Surrogate-model predictions

ML-r2SCAN gives mobile interstitial Pt, q = 0 in MgO (rock-salt) a migration barrier of 1.05 eV.